# Values estimated by a neural network for materials that may not exist (not simulated directly)

crystal	space group	case	theory	remark	result
amorphous gallium-germanium-selenium (4 at.% Ga, 5 at.% Ge and 91 at.% Se)	-	-	ML-r²SCAN+D3	a learned potential made the glass	ΔEf -0.01 eV per atom
In0.75Ga0.25As0.5Sb0.5–AlAsSb (Sb content 81.25%) heterointerface (substrate: In0.1875Ga0.8125Sb(110))	-	-	ML-HSE06+SOC	this method failed a lab check	barrier height for holes going from In0.75Ga0.25As0.5Sb0.5 to AlAs0.1875Sb0.8125 0.22 eV
monoclinic YInF6	P2_1	-	ML-HSE06	-	electronic dielectric constant 2.07
BaSrFe2Cu4P5	P63/mmc	(10-12) surface	ML-r²SCAN	-	surface energy γ 0.87 J m-2
cubic BP(111) slab	F-43m	-	ML-GGA-PBEsol	-	surface energy γ 2.75 J m-2
trigonal Sr3Y2S6	P-3c1	-	ML-r²SCAN	-	bulk elastic modulus 56 GPa
Li4TaN3	Ibca	-	ML-HSE06	-	estimated bandgap energy 4.04 eV
orthorhombic LiTi3N4	Cmmm	neutral N monovacancy, under nitrogen-rich conditions	ML-r²SCAN	-	ΔEf 2.66 eV
crystalline WTiN2 on a HfO2 substrate, interfacial oxygen 4.5 nm⁻²	-	-	ML-r²SCAN	a learned potential made the glass; this method failed a lab check	EWF 4.88 eV
tetragonal TiO2(101) slab	I4_1/amd	from the bulk band edges	ML-HSE06	-	valence band maximum below the vacuum level 8.35 eV
cubic HfSc5S8	F-43m	-	ML-r²SCAN+rVV10	without LO-TO splitting	maximum zone-center phonon frequency (no LO-TO splitting) 364 cm-1
trigonal LuW2SiS7	P312	-	ML-HSE06+D3	-	formation energy from the elements -1.09 eV per atom
amorphous Ge-doped Al2O3 (2 cation % Ge)	-	-	ML-r²SCAN+rVV10	a learned potential made the glass	energy of formation -3.18 eV per atom
AlN(000-1)–ScCo interface	-	-	ML-r²SCAN with HSE06 band edges	this method failed a lab check	n-type Schottky barrier height 1.74 eV
hexagonal BaIn6Au4(0001) slab	P-6m2	-	ML-r²SCAN	-	surface energy γ 0.68 J m-2
amorphous germanium-tellurium-sulfur (12 at.% Ge, 24 at.% Te and 64 at.% S)	-	-	ML-HSE06	a learned potential made the glass	estimated Eg excluding tail states 2.19 eV